| formula | symmetry | system | functional | remark | result |
|---|---|---|---|---|---|
| Tl2PtI6(331) slab | Fm-3m, No. 225 | from the bulk band edges | ML-r2SCAN+rVV10 | - | ionization potential (IP) 6.02 eV |
| monolayer PdSe2 on PtTe | - | - | ML-r2SCAN+rVV10 with HSE06 band edges | this method failed a lab check | ΦBn 1.10 eV |